Surrogate-model predictions

ML-HSE06 gives the Cu_Ga-Fe_Ga pair in zinc-blende GaSb a binding energy of the pair in charge state 0 of 0.13 eV.
estimated HSE06 predicts that interstitial Ni beside a Ge atom occupying a La site in hexagonal La2O3 has a stabilization energy of the pair in Ge_La(-3) + Ni_i(0) → Ge_La–Ni_i(-3) of 1.38 eV.
ML-HSE06 gives interstitial Cr beside the Sn vacancy in tetragonal rutile SnO2 a fixed-charge binding energy for v_Sn(-3) + Cr_i(+2) → v_Sn–Cr_i(-1) of 5.97 eV.
estimated HSE06 predicts that the C-on-O substitution next to Mo occupying one Ga site in β-Ga2O3 has a stabilization energy of the pair in C_O(+2) + Mo_Ga(+1) → C_O–Mo_Ga(+3) of -0.03 eV.
ML-estimated HSE06 predicts that a nearest-neighbor pair of a Li interstitial and interstitial H in germanium has a binding energy (positive if they attract) (H_i(-1) + Li_i(+1) → H_i–Li_i(0)) of 0.92 eV.
surrogate HSE06 predicts that the Be_Si-Pt_C complex in 4H-SiC has a binding energy (Fermi level at the conduction band's bottom) of 0.45 eV.
ML-HSE06 predicts that substitutional P on the Hf sublattice beside Nb substituting for Si in HfSiO4 (I41/amd) has a charge-conserving binding energy for Nb_Si(+1) + P_Hf(+1) → Nb_Si–P_Hf(+2) of 0.39 eV.
ML-estimated HSE06 gives a complex of Y at a C site and interstitial H in diamond (C) a fixed-charge binding energy for Y_C(+1) + H_i(+1) → Y_C–H_i(+2) of 1.98 eV.